# Approximate values from a learned model for real and hypothetical materials (not calculations)

With ML-r²SCAN, we obtain for Sc6PdBi [No. 123] a bulk modulus of elasticity of 68 GPa.
With ML-r²SCAN+rVV10, we obtain for the Cu3Au-type VIr3 (110)/B1 LiF (100) interface a shortest distance across the interface of 2.19 angstrom.
With ML-r²SCAN, we obtain for Hf2Zn3Hg3S10 [No. 69] a hole DOS effective mass of 1.70 m0.
With ML-r²SCAN+rVV10 and r²SCAN, we obtain for Sb2SiS6 [No. 5] a wavenumber ν̃ of the most intense IR line of 497 cm-1.
With ML-r²SCAN, we obtain for Na2Sn(OH)6 [No. 14] a F_vib(100 K) of 160.5 meV/atom.
Calculations on Ti6VCu10Ir3 [No. 25] with ML-r²SCAN yield an interband part of Im ε(ω) at a photon energy of 3 eV of 17.3.
With ML-r²SCAN, we obtain for CeAgO(AsO4) [No. 15] an estimated minimum direct energy gap of 1.55 eV.
With ML-r²SCAN, we obtain for Zr2Pd2AgAuIn2 [No. 115] a cell volume per atom of 18.7 Å^3/atom.
Calculations on BaSrCd4Te6 [No. 194] with ML-r²SCAN+rVV10 yield a valence-band hole effective mass within the ab plane of 0.62 m0.
Calculations on AuGaPu2O8 [No. 15] (absolute temperature 300 K) with ML-r²SCAN yield a median velocity of the phonons responsible for heat conduction of 2.28 km/s.
Calculations on Th6Mo5Pd [No. 71] with ML-r²SCAN yield a daylight transmittance of a 10 nm film of 17.0 %.
With ML-r²SCAN, we obtain for Rb2Hg3P4O12F4 [No. 14] a hole DOS effective mass of 6.2 m0.
Calculations on an aluminum-on-sodium antisite (AlNa) in NaAlSi2O6 [No. 15] with ML-r²SCAN with HSE06 band edges (remark: further charges may be stable) yield a (1+/0) level's depth below the conduction band minimum of 1.85 eV.
With ML-r²SCAN, we obtain for Hf3NbNiRu [No. 74] a product of resistivity and mean free path of 12.9 ×10⁻¹⁶ Ω m².
Calculations on In4C2TeS [No. 82] with ML-r²SCAN yield a cell volume per atom of 23.1 Å^3/atom.
Calculations on ScInAu4Al2 [No. 123] with ML-r²SCAN yield a Debye temperature (ΘD) of 170 K.